A fitted model's guesses (not calculations)

Formula & Method & Remark & Result \\
\hline
β-(Al$_{x}$Ga$_{1-x}$)$_{2}$O$_{3}$ (x = 0.75)/β-Al$_{0.5}$In$_{0.25}$Ga$_{1.25}$O$_{3}$ heterojunction grown on β-AlGaO$_{3}$(001) & an ML model of a dielectric-dependent hybrid+SOC & this method failed a lab check & valence-band edge of β-Al$_{1.5}$Ga$_{0.5}$O$_{3}$ above that of β-Al$_{0.5}$In$_{0.25}$Ga$_{1.25}$O$_{3}$ -0.41 eV \\
β-Al$_{x}$In$_{1-x}$GaO$_{3}$ (x = 0.75)/β-Al$_{1.25}$In$_{0.5}$Ga$_{0.25}$O$_{3}$ heterojunction grown on β-Ga$_{2}$O$_{3}$(001) & an ML model of a dielectric-dependent hybrid+SOC & this method failed a lab check & valence-band edge of β-Al$_{0.75}$In$_{0.25}$GaO$_{3}$ above that of β-Al$_{1.25}$In$_{0.5}$Ga$_{0.25}$O$_{3}$ 0.07 eV \\
K$_{x}$Ag$_{1-x}$NbO$_{3}$ (x = 0.5)/KNbO$_{3}$ heterojunction grown on PbHfO$_{3}$(001) & an ML model of a dielectric-dependent hybrid+SOC & this method failed a lab check & valence-band edge of K$_{0.5}$Ag$_{0.5}$NbO$_{3}$ above that of KNbO$_{3}$ 0.17 eV \\
β-AlIn$_{x}$Ga$_{1-x}$O$_{3}$ (x = 0.25)/β-Al$_{1.25}$In$_{0.5}$Ga$_{0.25}$O$_{3}$ heterojunction grown on β-Al$_{0.5}$Ga$_{1.5}$O$_{3}$(010) & an ML model of a dielectric-dependent hybrid+SOC & this method failed a lab check & valence-band edge of β-AlIn$_{0.25}$Ga$_{0.75}$O$_{3}$ above that of β-Al$_{1.25}$In$_{0.5}$Ga$_{0.25}$O$_{3}$ 0.05 eV \\
β-Al$_{0.5}$In$_{0.25}$Ga$_{1.25}$O$_{3}$/β-(Al$_{x}$Ga$_{1-x}$)$_{2}$O$_{3}$ (x = 0.625) heterojunction grown on β-Al$_{1.5}$Ga$_{0.5}$O$_{3}$(010) & an ML model of a dielectric-dependent hybrid+SOC & this method failed a lab check & valence-band edge of β-Al$_{0.5}$In$_{0.25}$Ga$_{1.25}$O$_{3}$ above that of β-Al$_{1.25}$Ga$_{0.75}$O$_{3}$ 0.25 eV \\
β-Al$_{1.25}$In$_{0.25}$Ga$_{0.5}$O$_{3}$/β-(In$_{x}$Ga$_{1-x}$)$_{2}$O$_{3}$ (x = 0.25) heterojunction grown on β-Al$_{0.5}$Ga$_{1.5}$O$_{3}$(001) & an ML model of a dielectric-dependent hybrid+SOC & this method failed a lab check & valence-band edge of β-Al$_{1.25}$In$_{0.25}$Ga$_{0.5}$O$_{3}$ above that of β-In$_{0.5}$Ga$_{1.5}$O$_{3}$ -0.39 eV \\
BiSc$_{x}$Lu$_{1-x}$O$_{3}$ (x = 0.5)/Na$_{x}$Ag$_{1-x}$TaO$_{3}$ (x = 0.5) heterojunction grown on CaTiO$_{3}$(001) & an ML model of a dielectric-dependent hybrid+SOC & this method failed a lab check & valence-band edge of BiSc$_{0.5}$Lu$_{0.5}$O$_{3}$ above that of Na$_{0.5}$Ag$_{0.5}$TaO$_{3}$ 0.50 eV \\
β-(In$_{x}$Ga$_{1-x}$)$_{2}$O$_{3}$ (x = 0.25)/β-Al$_{0.5}$In$_{0.25}$Ga$_{1.25}$O$_{3}$ heterojunction grown on β-In$_{0.25}$Ga$_{1.75}$O$_{3}$(010) & an ML model of a dielectric-dependent hybrid+SOC & this method failed a lab check & valence-band edge of β-In$_{0.5}$Ga$_{1.5}$O$_{3}$ above that of β-Al$_{0.5}$In$_{0.25}$Ga$_{1.25}$O$_{3}$ -0.07 eV \\
β-Al1.5In0.25Ga0.25O3/β-Al0.75In0.25GaO3 on β-Ga2O3(001) & an ML model of a dielectric-dependent hybrid+SOC & this method failed a lab check & valence-band edge of β-Al$_{1.5}$In$_{0.25}$Ga$_{0.25}$O$_{3}$ above that of β-Al$_{0.75}$In$_{0.25}$GaO$_{3}$ -0.26 eV \\
Pb$_{0.5}$Ba$_{0.5}$HfO$_{3}$/BiSc$_{0.75}$Al$_{0.25}$O$_{3}$ heterojunction, strained to LaInO$_{3}$ (001) & an ML model of a dielectric-dependent hybrid+SOC & this method failed a lab check & valence-band edge of Ba$_{0.5}$Pb$_{0.5}$HfO$_{3}$ above that of BiAl$_{0.25}$Sc$_{0.75}$O$_{3}$ -0.23 eV \\
β-Al1.5Ga0.5O3/β-Ga2O3 on β-Al0.5In0.25Ga1.25O3(001) & an ML model of a dielectric-dependent hybrid+SOC & this method failed a lab check & valence-band edge of β-Al$_{1.5}$Ga$_{0.5}$O$_{3}$ above that of β-Ga$_{2}$O$_{3}$ -0.26 eV \\
K$_{0.5}$Na$_{0.5}$Nb$_{0.5}$Sb$_{0.5}$O$_{3}$/BaSn$_{x}$Ge$_{1-x}$O$_{3}$ (x = 0.5) heterojunction grown on La$_{0.5}$Y$_{0.5}$ScO$_{3}$(001) & an ML model of a dielectric-dependent hybrid+SOC & this method failed a lab check & valence-band edge of K$_{0.5}$Na$_{0.5}$Nb$_{0.5}$Sb$_{0.5}$O$_{3}$ above that of BaSn$_{0.5}$Ge$_{0.5}$O$_{3}$ -0.23 eV \\
β-(Al$_{x}$Ga$_{1-x}$)$_{2}$O$_{3}$ (x = 0.375)/β-Al$_{0.5}$In$_{0.25}$Ga$_{1.25}$O$_{3}$ heterojunction grown on β-AlIn$_{0.25}$Ga$_{0.75}$O$_{3}$(−201) & an ML model of a dielectric-dependent hybrid+SOC & this method failed a lab check & valence-band edge of β-Al$_{0.75}$Ga$_{1.25}$O$_{3}$ above that of β-Al$_{0.5}$In$_{0.25}$Ga$_{1.25}$O$_{3}$ -0.29 eV \\
β-Al$_{0.25}$In$_{0.5}$Ga$_{1.25}$O$_{3}$/β-(In$_{x}$Ga$_{1-x}$)$_{2}$O$_{3}$ (x = 0.25) heterojunction grown on β-Ga$_{2}$O$_{3}$(−201) & an ML model of a dielectric-dependent hybrid+SOC & this method failed a lab check & valence-band edge of β-Al$_{0.25}$In$_{0.5}$Ga$_{1.25}$O$_{3}$ above that of β-In$_{0.5}$Ga$_{1.5}$O$_{3}$ 0.04 eV \\
BaTiO$_{3}$/NaTaO$_{3}$ heterojunction grown on PbZr$_{0.75}$Ti$_{0.25}$O$_{3}$(001) & an ML model of a dielectric-dependent hybrid+SOC & this method failed a lab check & valence-band edge of BaTiO$_{3}$ above that of NaTaO$_{3}$ 0.33 eV \\
LaGa$_{x}$Y$_{1-x}$O$_{3}$ (x = 0.25)/Y$_{x}$Bi$_{1-x}$ScO$_{3}$ (x = 0.5) heterojunction grown on LSAT(001) & an ML model of a dielectric-dependent hybrid+SOC & this method failed a lab check & valence-band edge of LaGa$_{0.25}$Y$_{0.75}$O$_{3}$ above that of Y$_{0.5}$Bi$_{0.5}$ScO$_{3}$ -0.95 eV \\
BaGeO$_{3}$/LaInO$_{3}$ heterojunction grown on Sr$_{0.5}$Pb$_{0.5}$Sn$_{0.75}$Ti$_{0.25}$O$_{3}$(001) & an ML model of a dielectric-dependent hybrid+SOC & this method failed a lab check & valence-band edge of BaGeO$_{3}$ above that of LaInO$_{3}$ -0.04 eV \\
LaScO$_{3}$/Na$_{x}$Ag$_{1-x}$TaO$_{3}$ (x = 0.5) heterojunction grown on PbSnO$_{3}$(001) & an ML model of a dielectric-dependent hybrid+SOC & this method failed a lab check & valence-band edge of LaScO$_{3}$ above that of Na$_{0.5}$Ag$_{0.5}$TaO$_{3}$ -0.49 eV \\
BaZr$_{x}$Ti$_{1-x}$O$_{3}$ (x = 0.5)/LaScO$_{3}$ heterojunction grown on PbSnO$_{3}$(001) & an ML model of a dielectric-dependent hybrid+SOC & this method failed a lab check & valence-band edge of BaZr$_{0.5}$Ti$_{0.5}$O$_{3}$ above that of LaScO$_{3}$ -0.02 eV \\
β-Al$_{1.25}$In$_{0.25}$Ga$_{0.5}$O$_{3}$/β-Al$_{0.75}$In$_{0.5}$Ga$_{0.75}$O$_{3}$ heterojunction grown on β-Al$_{0.75}$In$_{0.25}$GaO$_{3}$(010) & an ML model of a dielectric-dependent hybrid+SOC & this method failed a lab check & valence-band edge of β-Al$_{1.25}$In$_{0.25}$Ga$_{0.5}$O$_{3}$ above that of β-Al$_{0.75}$In$_{0.5}$Ga$_{0.75}$O$_{3}$ -0.19 eV \\
AgNbO3/Ba0.5Ca0.5TiO3 on SrTiO3(001) & an ML model of a dielectric-dependent hybrid+SOC & this method failed a lab check & valence-band edge of AgNbO$_{3}$ above that of Ba$_{0.5}$Ca$_{0.5}$TiO$_{3}$ 0.66 eV \\
PbSnO$_{3}$/Sr$_{0.5}$Ca$_{0.5}$Zr$_{0.5}$Hf$_{0.5}$O$_{3}$ heterojunction grown on BiSc$_{0.25}$In$_{0.75}$O$_{3}$(001) & an ML model of a dielectric-dependent hybrid+SOC & this method failed a lab check & valence-band edge of PbSnO$_{3}$ above that of Sr$_{0.5}$Ca$_{0.5}$Zr$_{0.5}$Hf$_{0.5}$O$_{3}$ 0.94 eV \\
LaScO3/KTa0.5Sb0.5O3 on LaAl0.25Y0.75O3(001) & an ML model of a dielectric-dependent hybrid+SOC & this method failed a lab check & valence-band edge of LaScO$_{3}$ above that of KTa$_{0.5}$Sb$_{0.5}$O$_{3}$ 0.22 eV \\
SrSnO$_{3}$/SrHfO$_{3}$ heterojunction grown on SrSn$_{0.5}$Ti$_{0.5}$O$_{3}$(001) & an ML model of a dielectric-dependent hybrid+SOC & this method failed a lab check & valence-band edge of SrSnO$_{3}$ above that of SrHfO$_{3}$ -0.28 eV \\